Estimated by a model fitted to DFT

zinc-blende ZnS, substitutional Cd on the Zn site adjacent to Mo substituting for Zn; estimated HSE06; reaction energy gain for Cd_Zn(0) + Mo_Zn(+1) → Cd_Zn–Mo_Zn(+1): 0.15 eV
diamond, Sb at a site normally held by C as a nearest neighbour of the Mg_C substitutional defect; surrogate HSE06; complex binding energy with E_F at the conduction band's bottom: 2.48 eV
4H-SiC, Ag occupying one C site adjacent to Ti at a site normally held by Si; estimated HSE06; neutral complex dissociation energy: 1.14 eV
c-silicon, complex of substitutional S and vanadium at an interstitial site; ML-estimated DFT-HSE06; binding energy (> 0 is attractive) for S_Si[0] + vanadiumᵢ[+1] ⇌ (S_Si–vanadiumᵢ)[+1]: 1.6 eV